RhMgAu2Si2 in P-3m1 by ML-r2SCAN -> daylight through a 10 nm film 28 %
C8H18S2O in C2/c, #15 by ML-r2SCAN+rVV10 -> distance to the next valence band 0.00 eV